Machine-learning estimates for possibly hypothetical materials.

According to ML-r2SCAN+rVV10 shifted to the HSE06 gap, C26H36Ru2O4 (space group C2, monoclinic) has an estimated absorption onset relative to the band gap of 0.055 eV.